Estimates from a network trained on simulations (not simulated directly).

## Mo2 S2 Se1 Te1 (space group P3m1, no. 156)
ML-r2SCAN+rVV10 results
shear modulus: 35.2 GPa

## Hf3 Pd1 Rh2 (space group P4/mmm, no. 123)
ML-DFT (r2SCAN) results
shear modulus: 35.6 GPa

## As2 Ca3 Ga1 Sb1 (space group Pm, no. 6)
ML-DFT (r2SCAN) results
shear modulus: 27.5 GPa

## Ge2 Mg9 N1 O11 (space group P-1, no. 2)
ML-DFT (r2SCAN) results
shear modulus: 96 GPa

## Cr1 Pd6 Sn1 (space group P4/mmm, no. 123)
ML-DFT (r2SCAN) results
shear modulus: 53 GPa

## Ag5 Ba4 O16 Ta4 (space group Cmmm, no. 65)
ML-r2SCAN+rVV10 results
shear modulus: 46.9 GPa

## Mg2Ir8Ga (space group C2/m)
ML-DFT (r2SCAN) results
shear modulus: 113 GPa

## Cu1 H2 Ni1 Sn2 Ti6 (space group P-6m2, no. 187)
ML-DFT (r2SCAN) results
shear modulus: 60 GPa

## K2 Nb2 O5 (space group P4_2/mmc, no. 131)
ML-r2SCAN+U results
shear modulus: 100 GPa

## Au6 Ca8 Ge3 In4 Pd2 (space group C2/m, no. 12)
ML-DFT (r2SCAN) results
shear modulus: 29.1 GPa

## Li1 Pt1 Te1 (space group F-43m, no. 216)
ML-r2SCAN+rVV10 results
shear modulus: 18.6 GPa

## O5 Ru1 Ti2 (space group P2_1/c, no. 14)
ML-r2SCAN+U results
shear modulus: 91 GPa